Wherever a method is named below, the value is a machine-learned estimate of what it would give, not a calculation or measurement. Some random noise has been added.

Based on surrogate r2SCAN meta-GGA, the segregation energy (negative when the best interface site is more stable than a site inside the semiconductor) for beryllium on the Si sublattice at the interface of Ti3Au on Si(001) (remark: an idealized interface) is estimated at about -2.2 eV.
The binding energy (positive if they attract) (between neutral defects) obtained with surrogate HSE06 hybrid DFT for the complex formed by oxygen-site selenium and oxygen-site selenium in rutile (TiO2) is about 1.2 eV.
With the surrogate r2SCAN meta-GGA functional, the dopant segregation energy for indium on a host lattice site at the interface of a-Hf2La2O7 on Si(001) (remark: an idealized interface; a learned potential made the glass) works out to -0.13 eV.
Property: incremental interstitial binding energy; system: Si containing interstitial nitrogen attached to a single Ge4V defect (remark: all defects neutral); surrogate HSE06 hybrid DFT value: about 3.2 eV.
Note that the surrogate HSE06 hybrid DFT binding energy (positive if they attract) (between neutral defects) for a defect pair of lithium substituting for silicon and sulfur substituting for silicon in zinc-blende SiGe (F-43m, cubic, ordered alloy phase) is 1.95 eV.
Checked the surrogate r2SCAN+rVV10 relaxed film-substrate work of separation for Ag(111) on Al2O3(0001) (corundum structure) with 2.2 atoms of fluorine per square nanometre between them (remark: this method failed a lab check: a work of adhesion's change between two substrates) and got 1.06 J m⁻².
Note on the Ti–P complex (Ti_Hf–P_Hf) in HfZrO₄ (Pc, ordered alloy): Eb for neutral defects (> 0 is attractive) with surrogate HSE06 hybrid DFT is 0.76 eV.
For a system consisting of an extra boron atom between lattice sites at the HfGe/Si(110) interface (remark: an idealized interface), the surrogate r2SCAN meta-GGA best-site segregation energy (interface minus semiconductor interior) is about -3.3 eV.
If you need the interstitial binding energy (relative to the existing neutral cluster and a distant neutral interstitial, positive if bound) for the complex formed when the aluminum interstitial joins the dopant-decorated vacancy Al2V in silicon, surrogate HSE06 hybrid DFT gives 3.6 eV.
For the Al(111)/Zr-terminated ZrB2(0001) (aluminium diboride type) boundary decorated with aluminum at a coverage of 1/3 ML (remark: not checked against measurements), the film-substrate work of separation (including relaxation, with the impurity remaining on the surface where it is more stable) expected from surrogate r2SCAN meta-GGA is about 2.3 J m⁻².
Result for an extra copper atom between lattice sites at the interface of Er5Si3 (Mn5Si3 type) on Ge(111) (remark: an idealized interface), surrogate r2SCAN meta-GGA level, segregation energy: -2.30 eV.
Within surrogate HSE06 hybrid DFT, the total binding energy (energy released on assembling the neutral cluster from isolated neutral defects) for a single BBe3V defect in Si comes to 4.5 eV.
Estimated association energy (neutral pair from neutral constituents, > 0 is attractive) for a Zr–Sn defect pair (ZrZn–SnZn) in zinc-blende ZnS (surrogate HSE06 hybrid DFT): about 1.8 eV.
Going by surrogate HSE06 hybrid DFT, the Eb (> 0 is attractive) for neutral defects for the Fe–Ta complex (Fe_Ge–Ta_Ge) in tetragonal germanium dioxide should be 3.1 eV.
